Machine-learning estimates, not calculations

compound	case	functional	stabilization energy of the pair in La_Hf(-1) + Re_Hf(+1) → La_Hf–Re_Hf(0) [eV]
m-HfO2	first-neighbour pair formed by La at a site normally held by Hf and substitutional Re on the Hf site	ML-estimated HSE06	0.42